Ge0.15625Si0.84375/Ge heterostructure, coherently strained to (001)-oriented Ge; ML-HSE06 + spin-orbit coupling (remark: this method failed a lab check); hole barrier from the first layer into the second: -0.44 eV
Ga0.4375In0.5625As/In0.875Ga0.125As0.6875P0.3125 heterostructure, coherently strained to (001)-oriented Zn0.75Cd0.25Se; ML-HSE06 + spin-orbit coupling (remark: this method failed a lab check); hole barrier from the first layer into the second: 0.06 eV
GaSb/Al0.75Ga0.25As0.5625Sb0.4375 heterostructure, coherently strained to (001)-oriented GaSb; ML-HSE06 + spin-orbit coupling (remark: this method failed a lab check); hole barrier from the first layer into the second: 0.48 eV
InAs/In0.4375Al0.5625As0.9375P0.0625 heterostructure, coherently strained to (001)-oriented ZnTe; ML-HSE06 + spin-orbit coupling (remark: this method failed a lab check); hole barrier from the first layer into the second: 0.18 eV
In0.4375Al0.5Ga0.0625P/In0.8125Al0.1875As0.0625P0.9375 heterostructure, coherently strained to (001)-oriented GaAs; ML-HSE06 + spin-orbit coupling (remark: this method failed a lab check); hole barrier from the first layer into the second: -0.33 eV
Al0.5Ga0.5As0.625Sb0.375/InAs heterostructure, coherently strained to (110)-oriented Al0.4375Ga0.5625As0.625Sb0.375; ML-HSE06 + spin-orbit coupling (remark: this method failed a lab check); hole barrier from the first layer into the second: -0.13 eV
AlAs/Ge0.84375Si0.15625 heterostructure, coherently strained to (110)-oriented GaAs; ML-HSE06 + spin-orbit coupling (remark: this method failed a lab check); hole barrier from the first layer into the second: -1.16 eV
Ga0.4375In0.5625As/In0.1875Al0.625Ga0.1875As0.6875Sb0.3125 heterostructure, coherently strained to (001)-oriented GaAs; ML-HSE06 + spin-orbit coupling (remark: this method failed a lab check); hole barrier from the first layer into the second: -0.07 eV
In0.375Ga0.625As0.125Sb0.875/GaSb on GaSb(110); ML-HSE06 + spin-orbit coupling (remark: this method failed a lab check); hole barrier from the first layer into the second: 0.06 eV
In0.6875Al0.3125As0.5625P0.4375/InAs0.125P0.875 on AlP0.875Sb0.125(110); ML-HSE06 + spin-orbit coupling (remark: this method failed a lab check); hole barrier from the first layer into the second: 0.03 eV
Ga0.75Al0.25N/Zn0.8125Mg0.1875O heterostructure, coherently strained to (10−10)-oriented Al0.1875Ga0.8125N; ML-HSE06 + spin-orbit coupling (remark: this method failed a lab check); hole barrier from the first layer into the second: -0.10 eV
ZnSe/In0.1875Al0.75Ga0.0625As heterostructure, coherently strained to (001)-oriented InAs; ML-HSE06 + spin-orbit coupling (remark: this method failed a lab check); hole barrier from the first layer into the second: -0.42 eV
In0.25Al0.125Ga0.625As/Ga0.25Al0.75P heterostructure, coherently strained to (001)-oriented GaAs; ML-HSE06 + spin-orbit coupling (remark: this method failed a lab check); hole barrier from the first layer into the second: 0.78 eV
In0.125Al0.875As0.25Sb0.75/InAs on InP(001); ML-HSE06 + spin-orbit coupling (remark: this method failed a lab check); hole barrier from the first layer into the second: 0.22 eV
GaP0.4375As0.5625/Al0.125Ga0.875As0.25P0.75 heterostructure, coherently strained to (001)-oriented Ge; ML-HSE06 + spin-orbit coupling (remark: this method failed a lab check); hole barrier from the first layer into the second: 0.14 eV
In0.375Al0.625As0.8125P0.1875/AlSb0.5As0.5 heterostructure, coherently strained to (110)-oriented InP; ML-HSE06 + spin-orbit coupling (remark: this method failed a lab check); hole barrier from the first layer into the second: -0.31 eV